Properties predicted by machine learning for materials that may not exist:

At the ML-r2SCAN+rVV10 level, Cs$_{2}$PtH$_{2}$(20$\bar{1}$) surface (space group P2$_{1}$/m, #11) shows a surface energy γ of 0.23 J m-2.

At the ML-r2SCAN with hybrid band edges level, amorphous Ta2Zr2O9 on GaN (remark: a learned potential made the glass; this method failed a lab check) shows a conduction-edge offset (insulator minus the semiconductor) of 1.32 eV.